Values estimated by a neural network for materials that may not exist (not simulated directly)

When NiCa₂N₂ in I4/mmm is calculated with ML-r²SCAN shifted to the HSE06 gap, the energy at which direct absorption first reaches 1 per micrometre is 2.67 eV. When Ca₂Sb₂O₂Se₃ in P4mm is calculated with ML-r²SCAN shifted to the HSE06 gap, the energy at which direct absorption first reaches 1 per micrometre is 0.54 eV. When InIrCu₂S₄ in I4̄2m is calculated with ML-r²SCAN shifted to the HSE06 gap, the energy at which direct absorption first reaches 1 per micrometre is 1.32 eV. When Ac₂H₂TeO in P3̄m1 is calculated with ML-r²SCAN shifted to the HSE06 gap, the energy at which direct absorption first reaches 1 per micrometre is 3.14 eV. We ran ML-r²SCAN shifted to the HSE06 gap on Si13As9 in C2/m and found that its energy at which direct absorption first reaches 1 per micrometre is 1.85 eV. When CsClF₂ in C222 is calculated with ML-r²SCAN shifted to the HSE06 gap + SOC, the energy at which direct absorption first reaches 1 per micrometre is 5.69 eV. When ScSrPO in Pmc2₁ is calculated with ML-r²SCAN shifted to the HSE06 gap, the energy at which direct absorption first reaches 1 per micrometre is 2.47 eV. We ran ML-r²SCAN+rVV10 shifted to the HSE06 gap on BaRbBCl₄ in C2 and found that its energy at which direct absorption first reaches 1 per micrometre is 4.61 eV. We ran ML-r²SCAN shifted to the HSE06 gap on Cd₂K₃Cl₂F₅ in I4/mmm and found that its energy at which direct absorption first reaches 1 per micrometre is 5.78 eV. We ran ML-r²SCAN shifted to the HSE06 gap on Ta₄Sr₅O₁₅ in P3̄c1 and found that its energy at which direct absorption first reaches 1 per micrometre is 5.19 eV. When PuTl₃Rb₂O₆ in C2/m is calculated with ML-r²SCAN+U shifted to the HSE06 gap, the energy at which direct absorption first reaches 1 per micrometre is 2.64 eV. When Sn₂BaO₃ in Pcca is calculated with ML-r²SCAN+rVV10 shifted to the HSE06 gap, the energy at which direct absorption first reaches 1 per micrometre is 2.71 eV. We ran ML-r²SCAN+U shifted to the HSE06 gap on K2MnO2 in P-3m1 and found that its energy at which direct absorption first reaches 1 per micrometre is 2.93 eV. When Mg4PtF12 in P21212 is calculated with ML-r²SCAN shifted to the HSE06 gap, the energy at which direct absorption first reaches 1 per micrometre is 5.15 eV. When FeMgNiF₆ in P4₂nm is calculated with ML-r²SCAN+U shifted to the HSE06 gap, the energy at which direct absorption first reaches 1 per micrometre is 5.65 eV. When CdK₂RbCl₅ in Immm is calculated with ML-r²SCAN+rVV10 shifted to the HSE06 gap, the energy at which direct absorption first reaches 1 per micrometre is 5.32 eV.